Output of a DFT surrogate (not calculations)

- TaPt3/indium phosphide (100): ML-r2SCAN γ_int 0.83 J m⁻²